| crystal | space group | theory | result |
|---|---|---|---|
| CoTi4Y5 | P4/mmm, tetragonal | ML-r²SCAN | degree of spin polarisation at the Fermi energy -2 % |
| Ta6PdC5 | P63/mmc | ML-r²SCAN | reflection dip wavelength λ_dip 472 nm |
| HfPtCu | I4mm, tetragonal | ML-r²SCAN | DOS at the Fermi level 0.347 per eV per atom |
| SmCaGa2N2 | P4mm, tetragonal | ML-r²SCAN | lateral contraction ratio ν 0.246 |
| SiPd2In2 | Pmmn | ML-r²SCAN | reflectance at the dip 51.0 % |
| Nd2Mg3AlPd2Pt2 | I-4, tetragonal | ML-r²SCAN | reflectance at 650 nm 64.6 % |
| La2AuAl6Si4 | R-3m, rhombohedral | ML-r²SCAN | abs. cross section per particle volume (small sphere in water, 700–1350 nm) 5.59 μm²/μm³ |
| La5Ag4Cu | P4/mmm, tetragonal | ML-r²SCAN | width of the hyperbolic region 0.000 eV |